Estimated by a model fitted to DFT

ML-predicted r2SCAN+rVV10 predicts that cubic NbRuSb(100) on a cubic InP(100) substrate has a work of separation of 2.58 J/m².